These calculated values have been blurred a little, so none is exact.

For reference, the approximate r²SCAN migration barrier (within the (0 0 1) plane) for calcium interstitial migration in ZnO (2+ charge state) (remark: In r2SCAN a form with the displaced host atom further from the guest, or the host further rearranged, lies up to 0.3 eV below the lowest compact form) is about 0.2 eV.
The migration barrier (in all three dimensions) that approximate HSE assigns to Si migration by the vacancy mechanism in Ge (Fd-3m, diamond-cubic, on Ge's site, paired with a vacancy of Ge, charge -2, unpaired electrons: 2) (remark: The lowest form has the vacancy as far from the guest as the definition allows, so they may repel, and be kept together only by the definition; At the lowest form or the saddle a carrier is only weakly bound, and spreads over much of the supercell; If the spin changes on the way, to 0 unpaired electrons, the barrier in r2SCAN could be as low as 0.39 eV; If the spin changes on the way, to 0 unpaired electrons, the barrier in HSE06 could be as low as 0.41 eV) is about 0.8 eV.
Approximate HSE predicts the migration barrier (within the (0 0 1) plane) for Co migration by the interstitial mechanism in BN (P63/mmc, hexagonal, charge 0, unpaired electrons: 1) to be 0.07 eV.
With the approximate HSE functional, the migration barrier (along [0 0 1]) for platinum interstitial migration in trigonal GeO2 (P3121, α-quartz, neutral charge state) works out to about 0.9 eV.
At the approximate r²SCAN level, the migration barrier (along [1 0 0]) for migration of the Sr_Ti–v_Ti pair in tetragonal TiO2 (I41/amd, anatase, 6- charge state) (remark: The guest and the vacancy have formal charges of one sign, so they may repel, and be kept together only by the definition) is 1.7 eV.
Evaluating the migration barrier (in all three dimensions) for migration of the Ca_Zn–v_Zn pair in ZnSe (2- charge state) (remark: The r2SCAN search in 128 sites also met a path whose top is at only about 1.3 eV) with approximate HSE gives about 1.2 eV.
For a system consisting of Fe migration by the interstitial mechanism in Sc2O3 (Ia-3, bixbyite, charge +1, unpaired electrons: 3), the approximate HSE migration barrier (in all three dimensions) is about 1.6 eV.
In this work, the migration barrier (within the (0 0 1) plane) for tantalum interstitial migration in hexagonal BeO (P63mc, wurtzite, 5+ charge state) (remark: r2SCAN's barrier changed by +0.32 eV from the smaller supercell to the larger, so it may not be converged in the cell's size; In r2SCAN another form that isn't compact lies up to 0.2 eV below the one that the barrier counts from) at the approximate HSE level is 2.22 eV.
Q: What is the approximate r²SCAN migration barrier (along [0 0 1]) for Pd migration by the interstitial mechanism in GeO2 (P42/mnm, rutile, charge +2)? A: about 1.41 eV.
The value we adopt for the approximate r²SCAN migration barrier (in all three dimensions) of carbon interstitial migration in Pt is 1.01 eV.
The approximate r²SCAN value of the migration barrier (in all three dimensions) for sulfur interstitial migration in rhombohedral LiTaO3 (R3c, rhombohedral, 2+ charge state) is about 1.26 eV.
This section concerns migration of the N_As–v_As pair in GaAs (1+ charge state), whose migration barrier (in all three dimensions) in approximate HSE is 2.70 eV.
The approximate HSE value of the migration barrier (in all three dimensions) for migration of the Ge_Y–v_Y pair in cubic Y2O3 (Ia-3, bixbyite, 2- charge state) is 2.12 eV.
Based on approximate HSE, the migration barrier (along [0 0 1]) for fluorine interstitial migration in trigonal GeO2 (P3121, α-quartz, 1- charge state) is estimated at about 0.23 eV.
Using approximate r²SCAN, we find that the migration barrier (in all three dimensions) for Ga migration by the vacancy mechanism in Si (Fd-3m, diamond-cubic, on Si's site, paired with a vacancy of Si, charge 0, unpaired electrons: 1) is 1.2 eV.
Note that the approximate HSE migration barrier (along [0 0 1]) for lanthanum interstitial migration in hexagonal Si3N4 (P63/m, β-phase, 3+ charge state) is about 0.02 eV.
If you need the migration barrier (within the (0 0 1) plane) for cobalt interstitial migration in rhombohedral YOF (R-3m, rhombohedral, 1+ charge state, unpaired electrons: 2) (remark: In r2SCAN the search met a form with two or more host atoms on other elements' sites, 1.6 eV under the path's top), approximate HSE gives about 1.97 eV.
